Estimates, from a fitted model

Table. ML-estimated fundamental band gap [eV].
Tl4GeS3 is 1.32
K0.97Rb0.03Br is 7.18
BaZrS0.3Se2.7 is 1.27
Al0.73Ga0.27Sb is 1.32
In0.92Ga0.08Se is 1.34
Rb1.56Ni2.5Ti5.5O16 is 2.19
ZrTiP2H2O8 is 3.72
Ca2CrSbO6 is 2.62
Ag3SI0.9Br0.1 is 1.01
SnP2Se6 is 1.64
K2Pd3O4 [Fddd, orthorhombic] is 1.43
Dy3B2N5 is 3.01
AlN0.8As0.2 is 3.56
Cu1.7Li0.3SnS3 is 1.08
BaAl2Sn0.25Ge0.75Se6 is 2.45
RbLaEr4S4O4 is 3.30
Rh6Ga32S21 is 1.73
In0.9Al0.02As0.1P0.98 is 1.34
Se1.84Ta0.16Yb [P63/mmc, hexagonal] is 1.00
Rb2Pt3Se4 is 1.60
Cu2NiSnSeS3 is 1.19
V0.8Ga1.2O3 is 1.77
CdSnGeSe4 is 1.54
KAl2AgSe4 is 2.56